Estimates for ideal, clean interfaces

When Fd-3m Ge(110) on Pbcn CaNb2O6(100) is calculated with ML-estimated r2SCAN+rVV10, the work of interfacial separation is 0.49 J m⁻².